Machine-learning estimates, not calculations

[ML-estimated r²SCAN+rVV10] P42/mnm MnF2(100) on P42/mnm MgTa2O6(101): interface separation energy = 1.26 J m-2
[ML-estimated r²SCAN+rVV10] I4/mmm In(001) on Cmcm NbB(111): interface separation energy = 2.44 J m-2
[ML-estimated r²SCAN+rVV10] orthorhombic SrSn(001)/C54 RuAl2(111) junction (remark: this method failed a lab check: work of separation): interface separation energy = 1.55 J m-2
[ML-estimated r²SCAN+rVV10] cubic ScS(100)/cubic Mg3NF3(100) junction (remark: this method failed a lab check: work of separation): interface separation energy = 0.49 J m-2
[ML-estimated r²SCAN+rVV10] F-43m ZnTe(110) on I-42d CdSnP2(101): interface separation energy = 0.62 J m-2
[ML-estimated r²SCAN+rVV10] tetragonal CdZnTe2(112) [zincblende (110)]/orthorhombic KAuO2(010) junction: interface separation energy = 0.26 J m-2
[ML-estimated r²SCAN+rVV10] Pm-3m YPd3(100) on P63/mmc NiSb(10-11): interface separation energy = 2.96 J m-2
[ML-estimated r²SCAN+rVV10] hexagonal Pm(0001)/cubic ZrRu(110) junction: interface separation energy = 3.06 J m-2
[ML-estimated r²SCAN+rVV10] face-centered cubic Pd(100)/cubic CoSi2(111) junction: interface separation energy = 4.13 J m-2
[ML-estimated r²SCAN+rVV10] orthorhombic CuSe2(101)/tetragonal CdZnTe2(100) [zincblende (110)] junction (remark: this method failed a lab check: work of separation): interface separation energy = 0.35 J m-2
[ML-estimated r²SCAN+rVV10] rutile-type IrO2(101)/tetragonal TaRu(110) junction: interface separation energy = 5.06 J m-2
[ML-estimated r²SCAN+rVV10] Fm-3m YH2(111) on R-3m NaInS2(10-11) (remark: this method failed a lab check: work of separation): interface separation energy = 1.02 J m-2